1. Au(001) on top of WO3(−101) (monoclinic tungsten trioxide type): ML-r2SCAN+rVV10 with HSE06 band edges Schottky barrier height for electrons 0.12 eV
2. V(110) on top of Y2Si2O7(110) (thortveitite type): ML-r2SCAN+rVV10 with HSE06 band edges Schottky barrier height for electrons 1.69 eV